# Predictions of a model fitted to DFT for known or invented materials (not first-principles results)

We ran ML-DFT-r2SCAN on In27Ni6PdAu5 (P21/c) and found that its average elastic wave velocity v_m is 2.04 km s⁻¹.

When Cs₂RbTlF₆ (#225) is calculated with ML-DFT-HSE06, the estimated min. direct gap is 6.14 eV.

We ran ML-DFT-r2SCAN on ZnZrAu₆ (#12) and found that its Im ε_inter at ħω = 3 eV is 14.6.

When Ce2SrGe2 (C2/c) is calculated with ML-DFT-r2SCAN, the universal anisotropy index A^U is 0.35.